Learned estimates of DFT results for possibly hypothetical materials:

monoclinic Ca2Pt2Zn3 (C2/m) by ML-r²SCAN → density of states at the Fermi level 0.402 per eV per atom
orthorhombic SrBaGaPd (Amm2) by ML-r²SCAN → density of states at the Fermi level 0.659 per eV per atom
ScTaP2 (P63/mmc) by ML-r²SCAN → density of states at the Fermi level 0.118 per eV per atom
Ba5C4S (Cm) by ML-r²SCAN → density of states at the Fermi level 0.437 per eV per atom